formula & symmetry & system & functional & remark & result \\
\hline
Hf–Nb–O glass (28 at.% Hf, 4.6 at.% Nb and 67.4 at.% O) & - & - & ML-r2SCAN+rVV10 & a learned potential made the glass & Young's modulus 141 GPa \\
Ca₂EuB₂O₆ & C2/c, no. 15 & - & ML-r²SCAN & - & formation energy -3.1 eV/atom \\
Mg5Te4Se & P3m1 & - & ML-r2SCAN+rVV10 & - & predicted band gap 2.5 eV \\
Hf–Si–O–N glass (21.5 at.% Hf, 13.2 at.% Si, 57.5 at.% O and 7.8 at.% N) & - & - & ML-r2SCAN+rVV10 & a learned potential made the glass & Young's modulus 122 GPa \\
cubic gadolinium oxide (110)/orthorhombic Si₂CN₄(100) interface & - & - & ML-r2SCAN+rVV10 with HSE06 band edges & 4f levels left out & valence offset (film less substrate) -0.4 eV \\
Cd₃Cs₂Te₄ & P4₂/mcm, no. 132 & - & ML-r2SCAN+rVV10 & - & bulk modulus 21 GPa \\
cesium arsenate & Pnma, no. 62 & - & ML-HSE06 & - & predicted band gap 5.3 eV \\
titanium disilicide (010) (Cmcm) on top of cubic indium phosphide (110) & - & - & ML-r2SCAN+rVV10 with HSE06 band edges & this method failed a lab check & electron barrier 0.5 eV \\
MnLu–a-ZrO₂ interface & - & - & ML-r²SCAN & a learned potential made the glass & unrelaxed work of separation 4.1 J/m² \\
Cr3Mo on amorphous SiO2 & - & - & ML-r²SCAN & a learned potential made the glass & unrelaxed work of separation 1.8 J/m² \\
Ti in Pt at 850 K & - & - & ML-r²SCAN & - & free energy of segregation to grain boundaries 0.0 eV \\
HfSnSe4 & C2/m & - & ML-r2SCAN+rVV10 & - & bulk modulus 32 GPa \\
bismuth niobate & P2₁/c, no. 14 & calculated at 300 K & ML-r2SCAN+U & - & isotopically pure lattice thermal conductivity 1.7 W/(m K) \\
Fm-3m Au(111) on F-43m AlP(110) & - & - & ML-r2SCAN+rVV10 with HSE06 band edges & this method failed a lab check & electron barrier 0.9 eV \\
GeSiSb glass (atomic ratio Ge:Si:Sb = 38:3:59) & - & - & ML-r2SCAN+D3 & a learned potential made the glass & formation energy 0.0 eV/atom \\
UAsSe & P4/nmm, no. 129 & - & ML-r²SCAN & - & plasma frequency 3.8 eV \\